Machine-learning estimates for materials that may not exist:

crystal & functional & remark & formation energy relative to the pure elements [eV/atom] \\
\hline
amorphous SiBC:H (24 at.% Si, 12 at.% B, 43 at.% C and 21 at.% H, 1.835 g/cc) & ML-r2SCAN+rVV10 & a learned potential made the glass & 0.22 \\
amorphous B$_{23.7}$Si$_{8.7}$Li$_{5.1}$P$_{2}$O$_{60.5}$ & ML-r2SCAN+rVV10 & a learned potential made the glass & -2.62 \\
amorphous B$_{18.2}$Al$_{12.7}$Mg$_{11.4}$O$_{57.7}$ & ML-r2SCAN+rVV10 & a learned potential made the glass & -2.88 \\
amorphous Ge$_{20.4}$Si$_{9.8}$Sc$_{3.7}$O$_{66}$ & ML-r2SCAN+rVV10 & a learned potential made the glass & -2.25 \\